Surrogate-model predictions for real and hypothetical materials.

- HgAl2GeAs4 [I-42m, no. 121], (102) face: ML-r²SCAN ionisation energy 5.33 eV
- K2NaAlGeS5 [P1], (100) surface: ML-r2SCAN+rVV10 ionisation energy 5.44 eV
- Sc7Co8Cu4O29 [R-3, no. 148], (02-21) face: ML-r2SCAN+U+rVV10 ionisation energy 6.13 eV
- YPaS4 [C2/m, no. 12], (401) face: ML-r2SCAN+rVV10 ionisation energy 6.37 eV
- Rb2Sc2Mo3W3O16 [P63mc], (0001) surface: ML-r2SCAN+U ionisation energy 3.16 eV
- Na2Ba3Sr5B6N12 [R-3m], (01-12) surface: ML-r²SCAN ionisation energy 2.63 eV
- CdMgV2O7 [P21/c, no. 14], (110) face: ML-r2SCAN+U ionisation energy 7.74 eV
- MgGa2SnN4 [Pc, no. 7], (001) face: ML-r²SCAN ionisation energy 5.32 eV